Output of a DFT surrogate (not first-principles results)

1. La3SiI3 (Pma2): ML-DFT-HSE06 predicted E_g 0.00 eV
2. ordered Cs0.5Na1.5AgAs (Pm): ML-DFT-HSE06 predicted E_g 1.19 eV
3. Au2Pd6Zr (P4_2/mnm): ML-DFT-HSE06 predicted E_g 0.00 eV
4. Co3Ni2Te3O16 (P2_1): ML-DFT-HSE06 predicted E_g 1.40 eV
5. Ir2Sc5Hf2Sr2O16 (P-31c): ML-DFT-HSE06 predicted E_g 0.87 eV
6. AcHf6Th3TaO22 (C2221): ML-GW (G0W0@r2SCAN) predicted E_g 6.05 eV
7. Y2IrSi2 (C2/m): ML-DFT-HSE06 predicted E_g 0.00 eV
8. WCuNO6 (P1): an ML model of an optimally tuned hybrid with spin-orbit coupling predicted E_g 2.68 eV